## Ru2B3/Si(100) Schottky contact
ML-r2SCAN with HSE06 band edges results
remark: this method failed a lab check
n-type Schottky barrier height: 0.52 eV

## RuAl/SiGe(100) Schottky contact
ML-r2SCAN with HSE06 band edges results
remark: this method failed a lab check
n-type Schottky barrier height: 0.77 eV

## VPt3/AlGaN2(10-10) Schottky contact
ML-r2SCAN with HSE06 band edges results
remark: this method failed a lab check
n-type Schottky barrier height: 1.85 eV

## Nb3Ga on 4H-SiC(000-1)
ML-r2SCAN with HSE06 band edges results
remark: this method failed a lab check
n-type Schottky barrier height: 1.48 eV